Q: What does ML-hybrid DFT (HSE06) give for Ac<sub>6</sub>BO<sub>6</sub>N<sub>3</sub> (space group Cmcm, no. 63)?
A: The ε<sub>∞</sub> is 4.71.

Q: What does ML-hybrid DFT (HSE06) give for Sr4Hf3Si(BO3)8 (space group P-1)?
A: The ε<sub>∞</sub> is 3.00.

Task: estimate the ML-DFT (r2SCAN) result for Sr2Bi2O2Se3 (space group C2/m).
Answer: ε<sub>∞</sub> 8.6

Task: estimate the ML-DFT (r2SCAN) result for LuOI (space group P4/nmm).
Answer: r2SCAN electronic dielectric constant 4.52

Task: estimate the ML-hybrid DFT (HSE06) result for Ge4Bi3PtS16 (space group I-4).
Answer: ε<sub>∞</sub> 8.1

Q: What does ML-DFT (r2SCAN) give for Ba<sub>2</sub>S<sub>3</sub> (space group C2/m, no. 12)?
A: The r2SCAN electronic dielectric constant is 4.77.

Q: What does ML-DFT (r2SCAN) give for ZnI<sub>2</sub> (space group Pna2<sub>1</sub>, no. 33)?
A: The r2SCAN electronic dielectric constant is 4.23.

Q: What does ML-hybrid DFT (HSE06) give for Rb<sub>2</sub>SrCl<sub>4</sub> (space group Pbam, no. 55)?
A: The ε<sub>∞</sub> is 2.37.

Q: What does ML-DFT (r2SCAN) give for FrCa(CO3)Cl (space group P-62m)?
A: The ε<sub>∞</sub> is 2.64.

Q: What does ML-hybrid DFT (HSE06) give for BaMg<sub>2</sub>Ni<sub>2</sub>Si<sub>4</sub>O<sub>14</sub> (space group C2, no. 5)?
A: The ε<sub>∞</sub> is 3.62.

Task: estimate the ML-DFT (r2SCAN) result for ZnMgGaPN<sub>4</sub> (space group I-4, no. 82).
Answer: r2SCAN electronic dielectric constant 4.79

Q: What does ML-hybrid DFT (HSE06) give for Si<sub>4</sub>H<sub>6</sub>O<sub>7</sub>Ca (space group P2<sub>1</sub>, no. 4)?
A: The ε<sub>∞</sub> is 2.37.

Task: estimate the ML-DFT (r2SCAN) result for Ac3O4I (space group P4/mmm).
Answer: r2SCAN electronic dielectric constant 4.14

Q: What does ML-DFT (r2SCAN) give for Sr<sub>3</sub>CaAlIO<sub>9</sub> (space group P-1, no. 2)?
A: The ε<sub>∞</sub> is 3.49.

Task: estimate the ML-hybrid DFT (HSE06) result for AgNa<sub>3</sub>Sb<sub>2</sub>Te<sub>2</sub> (space group P-4m2, no. 115).
Answer: ε<sub>∞</sub> 10.5

Q: What does ML-DFT (r2SCAN) give for Na21Li3Fe8F48 (space group R3)?
A: The ε<sub>∞</sub> is 2.09.